Properties predicted by machine learning for real and hypothetical materials (not calculations):

Within ML-HSE06 with spin–orbit coupling, the interface of AlAs with In₀.₂₅Al₀.₅₆₂₅Ga₀.₁₈₇₅As₀.₃₇₅Sb₀.₆₂₅, coherently strained to (001)-oriented In₀.₃₇₅Al₀.₆₂₅As (remark: this method failed a lab check) is found to have an electron barrier from the first layer into the second of 0.34 eV.
O-terminated diamond(001) with a TiB overlayer was studied in ML-DFT-r2SCAN, where its interface energy equals -4.99 J/m².
Within ML-r2SCAN with HSE06 band edges, 6H-SiC(0001̄) with an IrTe₂ overlayer (remark: this method failed a lab check) is found to have an electron barrier of 1.42 eV.
orthorhombic RuB₂(001) covered by hexagonal PbI₂(0001) [4H polytype], fit 2 was studied in ML-r2SCAN+rVV10 (remark: this method failed a lab check), where its work of separation equals 0.70 J/m².
Within ML-r2SCAN+rVV10, melt-quenched amorphous Se₇₀Ge₂₅Te₅ (remark: a learned potential made the glass) is found to have a density of 4.22 g/cm³.
CdAg₂GeSe₂S₂ (No. 42) was studied in ML-DFT-r2SCAN, where its shear modulus equals 15.4 GPa.
Ta5N3 (Cm) was studied in ML-DFT-r2SCAN, where its predicted band gap equals 0.00 eV.
CsLiIrF6 (P312) was studied in ML-DFT-r2SCAN, where its mean electron mass equals 29 electron masses.